ML estimates for materials that may not exist (not calculations)

formula, symmetry, method, remark, "bandgap difference (lowest direct − fundamental, DD-r2SCANH) [eV]"
Ba4GeO5, I4, ML-DD-r2SCANH with spin-orbit coupling, -, 0.138
LaGa2N3, Cmc21, ML-DD-r2SCANH with spin-orbit coupling, -, 0.045
Sr₂(BF₄)F₃, Pnma, ML-DD-r2SCANH with spin-orbit coupling, -, 0.002
LaYSiS₅, P2₁2₁2₁, ML-DD-r2SCANH with spin-orbit coupling, -, 0.027
RbBaTiNbO₆, F4̄3m, ML-DD-r2SCANH with spin-orbit coupling, -, 0.001
K₂Al₂Sb₂O₇, P3̄m1, ML-DD-r2SCANH with spin-orbit coupling, -, 0.255
BaPtO3, R3m, ML-DD-r2SCANH with spin-orbit coupling, -, 0.191
Mg2InGaSiGeP6, P1, ML-DD-r2SCANH with spin-orbit coupling, -, 0.056
KRbVAgSe₄, P1̄, ML-DD-r2SCANH with spin-orbit coupling, -, 0.116
BaCaMgH6, R3, ML-DD-r2SCANH with spin-orbit coupling, -, 0.316
SrDy16TiO28, Pc, ML-DD-r2SCANH with spin-orbit coupling, 4f levels left out, 0.027
strontium arsenide Sr₃As₂, P3̄m1, ML-DD-r2SCANH with spin-orbit coupling, -, 0.182
BaH(OH), P4/nmm, ML-DD-r2SCANH with spin-orbit coupling, -, 0.016
Mg3O2S, I-4m2, ML-DD-r2SCANH with spin-orbit coupling, -, 0.010
Mg₃Te₂Pt₃S₇, Immm, ML-DD-r2SCANH with spin-orbit coupling, -, 0.121
CsBaSnNbO₆, P4/nmm, ML-DD-r2SCANH with spin-orbit coupling, -, 0.026